NH$_{4}$CuWSe$_{4}$ [P1, No. 1] was studied in ML-HSE06, where its estimated VBM–CBM gap equals 1.82 eV.